Machine-learning estimates, not calculations

surrogate r2SCAN+rVV10 gives a film of cubic LiTl(110) on orthorhombic ZnO₂H₂(001) (remark: this method failed a lab check: work of separation) an ideal work of separation (W_sep) of 1.3 J/m^2.
surrogate r2SCAN+rVV10 gives a film of hexagonal Os(0001) on cubic BeSe(111)A (remark: this method failed a lab check: work of separation) an ideal work of separation (W_sep) of 2 J/m^2.
surrogate r2SCAN+rVV10 predicts that a film of tetragonal CoPt(001) on orthorhombic TiGe₂(010) has an ideal work of separation (W_sep) of 3.8 J/m^2.
surrogate r2SCAN+rVV10 gives a film of cubic TbTe(100) on hexagonal Zn(0001) an ideal work of separation (W_sep) of 1 J/m^2.
surrogate r2SCAN+rVV10 predicts that a film of cubic ErAs(100) on cubic Ti₃InN(100) has an ideal work of separation (W_sep) of 2.9 J/m^2.
surrogate r2SCAN+rVV10 gives a film of cubic LiCl(100) on rhombohedral AgScO₂(0001) an ideal work of separation (W_sep) of 0.6 J/m^2.
surrogate r2SCAN+rVV10 predicts that a film of monoclinic TaAs₂(201̄) on hexagonal Zr₅Al₃C(101̄0) has an ideal work of separation (W_sep) of 2.9 J/m^2.
surrogate r2SCAN+rVV10 gives a Cr(110)/HfSiO₄(101) stack (remark: this method failed a lab check: a work of adhesion's change between two substrates) a separation work of 1.6 J/m^2.
surrogate r2SCAN+rVV10 predicts that a Ti(0001)/TaB(101) stack (remark: this method has passed no lab check, and failed one on pairs that react) has a separation work of 4.9 J/m^2.
surrogate r2SCAN+rVV10 gives a film of cubic V(100) on tetragonal Nb₃Si₂(100) an ideal work of separation (W_sep) of 4.9 J/m^2.
surrogate r2SCAN+rVV10 predicts that a film of tetragonal BaMoO₄(001) on cubic ZnS(110) has an ideal work of separation (W_sep) of 0.5 J/m^2.
surrogate r2SCAN+rVV10 predicts that a film of cubic NbC(100) on hexagonal C(0001) has an ideal work of separation (W_sep) of 0.6 J/m^2.
surrogate r2SCAN+rVV10 predicts that a film of rhombohedral Bi(0001) on cubic Nb(111) has an ideal work of separation (W_sep) of 2.2 J/m^2.
surrogate r2SCAN+rVV10 gives Pm-3n V3Sb(100) on I41md TaAs(001) an ideal work of separation (W_sep) of 5.1 J/m^2.
surrogate r2SCAN+rVV10 gives a film of orthorhombic AuSn₄(001) on rhombohedral CdCl₂(0001) (remark: this method failed a lab check: work of separation) an ideal work of separation (W_sep) of 0.2 J/m^2.
surrogate r2SCAN+rVV10 gives a film of hexagonal LaZn₅(0001) on orthorhombic GdScO₃(110) (remark: this method failed a lab check: work of separation) an ideal work of separation (W_sep) of 1.5 J/m^2.
surrogate r2SCAN+rVV10 predicts that a film of orthorhombic Ir₂Si(010) on cubic LuNiSb(110) (remark: this method failed a lab check: work of separation) has an ideal work of separation (W_sep) of 3.4 J/m^2.
surrogate r2SCAN+rVV10 gives a film of hexagonal LaCu₂(0001) on cubic BP(111)A (remark: this method failed a lab check: work of separation) an ideal work of separation (W_sep) of 2.3 J/m^2.
surrogate r2SCAN+rVV10 gives a film of rhombohedral PdCoO₂(011̄2) on rhombohedral BaNiF₆(112̄0) (remark: this method failed a lab check: work of separation) an ideal work of separation (W_sep) of 1.4 J/m^2.
surrogate r2SCAN+rVV10 predicts that a film of orthorhombic BaAg₂(011) on tetragonal YSi₂(101) has an ideal work of separation (W_sep) of 1.3 J/m^2.
surrogate r2SCAN+rVV10 gives a film of tetragonal GeO₂(110) on trigonal SnSe₂(0001) an ideal work of separation (W_sep) of 0.2 J/m^2.
surrogate r2SCAN+rVV10 gives P-3m1 NiTe2(0001) on F-43m GaN(110) (remark: this method failed a lab check: work of separation) an ideal work of separation (W_sep) of 0.6 J/m^2.
surrogate r2SCAN+rVV10 predicts that R-3m KNdTe2(10-11) on P4/mmm K2PtCl4(201) has an ideal work of separation (W_sep) of 0.3 J/m^2.
surrogate r2SCAN+rVV10 predicts that a film of tetragonal Sn(100) on monoclinic Ag₂SiS₃(101̄) (remark: this method failed a lab check: work of separation) has an ideal work of separation (W_sep) of 0.5 J/m^2.
surrogate r2SCAN+rVV10 predicts that a film of tetragonal CaHI(001) on tetragonal MgSb₂O₆(001) has an ideal work of separation (W_sep) of 0.3 J/m^2.
surrogate r2SCAN+rVV10 gives P6/mmm TaB2(10-12) on I-42d AgGaTe2(110) (remark: this method failed a lab check: work of separation) an ideal work of separation (W_sep) of 2.1 J/m^2.
surrogate r2SCAN+rVV10 gives a film of orthorhombic PdSe₂(001) on rhombohedral CuCrO₂(11̄02) an ideal work of separation (W_sep) of 0.7 J/m^2.
surrogate r2SCAN+rVV10 gives a film of tetragonal AgAlSe₂(101) on cubic NaBr(110) an ideal work of separation (W_sep) of 0.4 J/m^2.
surrogate r2SCAN+rVV10 predicts that a film of cubic LiGa(111) on trigonal MgCl₂(0001) (remark: this method failed a lab check: work of separation) has an ideal work of separation (W_sep) of 0.2 J/m^2.
surrogate r2SCAN+rVV10 predicts that a film of orthorhombic LaRh(010) on orthorhombic FeP₂(101) (remark: this method failed a lab check: work of separation) has an ideal work of separation (W_sep) of 2.9 J/m^2.
surrogate r2SCAN+rVV10 predicts that a film of cubic HfRu(110) on orthorhombic Ag₃Sn(021) has an ideal work of separation (W_sep) of 2.8 J/m^2.
surrogate r2SCAN+rVV10 gives a film of tetragonal TaO₂(100) on cubic Nb₃Ge(111) an ideal work of separation (W_sep) of 2.1 J/m^2.